Estimates for ideal, clean interfaces

Within estimated r2SCAN+rVV10, a Pd3Sn(111)/Ba5Ta4O15(0001) stack (remark: this method failed a lab check: work of separation) is found to have a W_sep of 0.76 J/m².